Estimates, from a fitted model

Columns: ML-estimated enthalpy of formation [eV/atom]; ML-estimated atomic volume [Å³]
BaP6: -0.48 23.8
LaIn₁₁: -0.22 26.2
Y₀.₉₆Al₀.₀₄H₁.₉: -0.75 11.95
Cs₂ReBr₆: -1.3 34.3
MnAl₄FeTe₆S₃: -0.72 27.0
ZnRu2O4: -1.3 10.94
Ga₂CoCl₈: -1.3 26.0
ZrCo₂Pb: -0.28 15.75